Estimates, from a fitted model

# ML-estimated highest phonon frequency [cm⁻¹]; ML-estimated formation enthalpy [eV/atom]; ML-estimated Debye θ [K]; ML-estimated melting point [kelvin]
MnSi3 is 480 -0.22 729 1402
CeCoAsO is 450 -2.0 325 1863
AgAlCa2O4 is 739 -2.8 438 1753
Ca1.99Ba0.01CuCl2O2 is 598 -2.4 345 1339
VScBa2O6 is 786 -3.3 498 2189
Cs3PdBr5 is 219 -1.5 109 758
Ni1.28Mg0.72SiO4 is 948 -2.5 698 1918
NiCa2SO6 [Fm-3m] is 1071 -2.4 496 1647